Estimated by a model fitted to DFT

{"formula": "Fm-3m HfO2(111) grown on P-3m1 Nd2O2Se(0001)", "xc": "ML-predicted r2SCAN+rVV10", "ideal work of separation (W_sep) [J/m²]": 1.3}
{"formula": "Fddd Ag2SO4(111) on Fm-3m LiF(100)", "xc": "ML-predicted r2SCAN+rVV10", "ideal work of separation (W_sep) [J/m²]": 0.4}
{"formula": "Ir(111) on top of Si3N4(10−10) (α-silicon nitride structure)", "xc": "ML-predicted r2SCAN+rVV10", "remark": "this method failed its lab check", "separation work [J/m²]": 2.6}
{"formula": "Fm-3m VN(100) grown on P4/mmm FePt(001)", "xc": "ML-predicted r2SCAN+rVV10", "ideal work of separation (W_sep) [J/m²]": 3.4}
{"formula": "Im-3m Cr(110) grown on I-4 ZnIn2Te4(100)", "xc": "ML-predicted r2SCAN+rVV10", "remark": "this method failed a lab check: work of separation", "ideal work of separation (W_sep) [J/m²]": 1.4}
{"formula": "I4_1/amd Mo2N(101) grown on C2/m Lu2Si2O7(010)", "xc": "ML-predicted r2SCAN+rVV10", "remark": "this method failed a lab check: work of separation", "ideal work of separation (W_sep) [J/m²]": 1.9}
{"formula": "Pnma TiSi(001) grown on Fm-3m CoSi2(110)", "xc": "ML-predicted r2SCAN+rVV10", "ideal work of separation (W_sep) [J/m²]": 2.8}
{"formula": "P4_2/mnm Ti2N(110) grown on P-42_1m AgYTe2(100)", "xc": "ML-predicted r2SCAN+rVV10", "remark": "this method failed a lab check: work of separation", "ideal work of separation (W_sep) [J/m²]": 2}
{"formula": "I4/m Nb4N5(001) grown on I4/mmm Sr4As2O(001)", "xc": "ML-predicted r2SCAN+rVV10", "remark": "this method failed a lab check: work of separation", "ideal work of separation (W_sep) [J/m²]": 1.5}
{"formula": "Immm V3B4(001) grown on R-3m RbDyS2(0001)", "xc": "ML-predicted r2SCAN+rVV10", "remark": "this method failed a lab check: work of separation", "ideal work of separation (W_sep) [J/m²]": 0.4}
{"formula": "Fm-3m Cu(100) grown on Immm Sr2PdO3(001)", "xc": "ML-predicted r2SCAN+rVV10", "remark": "this method failed a lab check: work of separation", "ideal work of separation (W_sep) [J/m²]": 0.9}
{"formula": "Im-3m Mo(111) grown on Fd-3m LuRh2(100)", "xc": "ML-predicted r2SCAN+rVV10", "ideal work of separation (W_sep) [J/m²]": 4.4}
{"formula": "P6_3/mmc NiAs(10-11) grown on F-43m GaSb(110)", "xc": "ML-predicted r2SCAN+rVV10", "remark": "this method failed a lab check: work of separation", "ideal work of separation (W_sep) [J/m²]": 1.3}
{"formula": "Ibam SiS2(110) on I41/amd TiO2(112)", "xc": "ML-predicted r2SCAN+rVV10", "ideal work of separation (W_sep) [J/m²]": 0.2}
{"formula": "P2_13 CoSi(110) grown on R-3m LiRhO2(10-14)", "xc": "ML-predicted r2SCAN+rVV10", "remark": "this method failed a lab check: work of separation", "ideal work of separation (W_sep) [J/m²]": 2.3}
{"formula": "P-3m1 PtSe2(0001) grown on F-43m BeSe(111)A", "xc": "ML-predicted r2SCAN+rVV10", "remark": "this method failed a lab check: work of separation", "ideal work of separation (W_sep) [J/m²]": 0.5}
{"formula": "P6/mmm NbB2(0001) grown on P-3m1 TiTe2(0001)", "xc": "ML-predicted r2SCAN+rVV10", "ideal work of separation (W_sep) [J/m²]": 2}
{"formula": "Zn(0001) on top of ScN(001) (rock salt structure)", "xc": "ML-predicted r2SCAN+rVV10", "remark": "this method failed its lab check", "separation work [J/m²]": 1.1}
{"formula": "Pm-3m HoMg(100) grown on Fd-3m ZnAl2O4(100)", "xc": "ML-predicted r2SCAN+rVV10", "remark": "this method failed a lab check: work of separation", "ideal work of separation (W_sep) [J/m²]": 3.9}
{"formula": "Pb(111) on CaZrO3(001) (orthorhombic perovskite structure)", "xc": "ML-predicted r2SCAN+rVV10", "remark": "this method failed a lab check: a work of adhesion's change between two substrates", "separation work [J/m²]": 0.5}
{"formula": "Pm-3m HfRu(111) grown on I4/m Ba2CaWO6(101)", "xc": "ML-predicted r2SCAN+rVV10", "remark": "this method failed a lab check: work of separation", "ideal work of separation (W_sep) [J/m²]": 1.9}
{"formula": "Pm-3m ZrIr3(111) grown on I4/mcm Mo5Si3(101)", "xc": "ML-predicted r2SCAN+rVV10", "ideal work of separation (W_sep) [J/m²]": 4.9}
{"formula": "Pm-3m LaPb3(110) on F-43m ScPdSb(110)", "xc": "ML-predicted r2SCAN+rVV10", "remark": "this method failed a lab check: work of separation", "ideal work of separation (W_sep) [J/m²]": 1.5}
{"formula": "Pnma BaCu2Se2(001) on Fm-3m CeO2(111)", "xc": "ML-predicted r2SCAN+rVV10", "ideal work of separation (W_sep) [J/m²]": 0.8}
{"formula": "Pt3Sn(111) on top of Mo2C(101) (ζ-Fe2N structure)", "xc": "ML-predicted r2SCAN+rVV10", "remark": "this method has passed no lab check, and failed one on pairs that react", "separation work [J/m²]": 3.6}
{"formula": "Pm-3m FeRh(100) grown on I4/m Nb5Se4(110)", "xc": "ML-predicted r2SCAN+rVV10", "ideal work of separation (W_sep) [J/m²]": 2.2}
{"formula": "Fm-3m Au(100) on Fd-3m SrPd2(100)", "xc": "ML-predicted r2SCAN+rVV10", "ideal work of separation (W_sep) [J/m²]": 2.6}
{"formula": "P-3m1 Zr5Te6(10-10) grown on R-3m CuInO2(01-12)", "xc": "ML-predicted r2SCAN+rVV10", "remark": "this method failed a lab check: work of separation", "ideal work of separation (W_sep) [J/m²]": 0.9}
{"formula": "Au(001) on top of Al-terminated Ta2AlC(0001) (211 MAX structure)", "xc": "ML-predicted r2SCAN+rVV10", "remark": "this method has passed no lab check, and failed one on pairs that react", "separation work [J/m²]": 3.5}
{"formula": "P6/mmm HfB2(11-20) grown on Fm-3m Fe3Al(100)", "xc": "ML-predicted r2SCAN+rVV10", "ideal work of separation (W_sep) [J/m²]": 4.8}
{"formula": "P2_1/m Ir4Si5(001) grown on I4/mmm Pt2Si(101)", "xc": "ML-predicted r2SCAN+rVV10", "ideal work of separation (W_sep) [J/m²]": 3.2}
{"formula": "Cmcm YGe(111) grown on I-42d MgSiAs2(100)", "xc": "ML-predicted r2SCAN+rVV10", "remark": "this method failed a lab check: work of separation", "ideal work of separation (W_sep) [J/m²]": 1.6}